Estimated by a model fitted to DFT

[estimated r²SCAN+rVV10] Pm-3m K3AuO(110) with a P-3m1 Ti2O(0001) overlayer (remark: this method failed a lab check: work of separation): separation work = 0.9 J/m²
[estimated r²SCAN+rVV10] Fm-3m LiCl(100) with an I4/mmm ZrAl3(001) overlayer (remark: this method failed a lab check: work of separation): separation work = 0.31 J/m²
[estimated r²SCAN+rVV10] P4_2/mnm SnO2(110) with an Im-3m Ta(100) overlayer (remark: this method failed a lab check: work of separation): separation work = 3.73 J/m²
[estimated r²SCAN+rVV10] Cmcm InVO4(011) with an Ibam SiS2(110) overlayer: separation work = 0.23 J/m²
[estimated r²SCAN+rVV10] R-3c AlF3(10-11) with a Pnma BaBr2(001) overlayer: separation work = 0.52 J/m²
[estimated r²SCAN+rVV10] I-42d AgAlSe2(110) with an I4/mcm KInTe2(110) overlayer: separation work = 0.83 J/m²
[estimated r²SCAN+rVV10] P6/mmm LaZn5(0001) with a P6/mmm HfB2(0001) overlayer: separation work = 4.4 J/m²
[estimated r²SCAN+rVV10] Fm-3m Rb2O(110) with an Im-3m Mo(110) overlayer (remark: this method failed a lab check: work of separation): separation work = 1.17 J/m²
[estimated r²SCAN+rVV10] P21/c Ba2Bi2O5(100) on R-3m Bi2Se3(0001): separation work = 0.24 J/m²
[estimated r²SCAN+rVV10] P63/mmc Os(0001) on Fm-3m ScB12(111): separation work = 5.76 J/m²
[estimated r²SCAN+rVV10] NiAl(110)/Hf-ended HfB2(0001) (remark: this method has passed no lab check, and failed one on pairs that react): ideal work of separation (W_sep) = 4.19 J/m²
[estimated r²SCAN+rVV10] Nb(110)/corundum-type Ga2O3(0001) (remark: this method failed a lab check: a work of adhesion's change between two substrates): ideal work of separation (W_sep) = 1.94 J/m²
[estimated r²SCAN+rVV10] Cmmm Nb5B6(010) with an I4/m Nb5Te4(110) overlayer: separation work = 2.29 J/m²
[estimated r²SCAN+rVV10] P6/mmm VB2(10-12) on Pm-3m LaMg(110): separation work = 3.22 J/m²
[estimated r²SCAN+rVV10] P3_121 AlAsO4(0001) with a R-3m YOF(0001) overlayer: separation work = 0.91 J/m²
[estimated r²SCAN+rVV10] Pm-3m RbHgF3(110) with a R-3m SrCN2(01-12) overlayer: separation work = 0.93 J/m²